compound & space group & method & result \\
\hline
MnNiGe & P4/nmm & ML-r2SCAN meta-GGA & reflectivity at 650 nm 52.9 % \\
Ag1 Al4 Ba1 & #63 & ML-r2SCAN meta-GGA & ε″ (interband, 1.5 eV) 34.1 \\
Ir1 O4 Y1 & #36 & ML-r2SCAN shifted to the HSE06 gap & static refractive index n(0) 2.99 \\
Ga7 La2 Zn1 & #115 & ML-r2SCAN meta-GGA & mean sound velocity v_m 2.45 km s⁻¹ \\